Estimated by a model fitted to DFT

Q: What does ML-r²SCAN+rVV10 give for orthorhombic Ni2Ge(001)/tetragonal Ta2Se(001)?
A: The work of interfacial separation is 1.3 J/m².

Task: estimate the ML-r²SCAN+rVV10 result for cubic KCl(110)/fergusonite GdNbO4(110).
Answer: work of interfacial separation 1 J/m²

Task: estimate the ML-r²SCAN+rVV10 result for Pm-3m LaZn(110) on P4/mbm Mo3B2(100).
Answer: work of interfacial separation 3.3 J/m²

Q: What does ML-r²SCAN+rVV10 give for Fm-3m Ni(110) on Fm-3m NaBr(100) (remark: this method failed a lab check: work of separation)?
A: The work of interfacial separation is 0.7 J/m².

Q: What does ML-r²SCAN+rVV10 give for tetragonal TaO2(100)/cubic RbBr(100) (remark: this method failed a lab check: work of separation)?
A: The work of interfacial separation is 0.4 J/m².

Q: What does ML-r²SCAN+rVV10 give for hexagonal Ho(10-10)/cementite-type Cr3C(001)?
A: The work of interfacial separation is 3.9 J/m².

Q: What does ML-r²SCAN+rVV10 give for hexagonal ZnO(10-10)/trigonal SrMg2N2(0001)?
A: The work of interfacial separation is 1.7 J/m².

Q: What does ML-r²SCAN+rVV10 give for Fm-3m K2Te(110) on Pnma PbBi2S4(001)?
A: The work of interfacial separation is 0.5 J/m².